{"compound": "MnGa3Sn4Au24", "space_group": "No. 51", "system": "Au/Mn site exchange, charge: 0", "method": "ML-r2SCAN", "antisite pair formation energy (nearby sites) [eV]": 0.0}
{"compound": "BaHo2PdO5", "space_group": "P4/mbm", "system": "Ba and Ho on each other's sites, charge: 0", "method": "ML-r2SCAN", "antisite pair formation energy (nearby sites) [eV]": 2.9}